ML estimates for possibly hypothetical materials (not simulated directly):

Formula; Symmetry; Method; Mean lattice thermal conductivity with one isotope of each element at 300 K by the Boltzmann equation in r2SCAN [W/(m K)]
NaGeNbO5; P21/c; ML-r2SCAN; 2.48